Estimated by a model fitted to DFT

Calculations on fcc cobalt (111) on orthorhombic Cu₃Sn (100) with ML-r2SCAN+rVV10 yield a W_sep of 3.1 J/m2.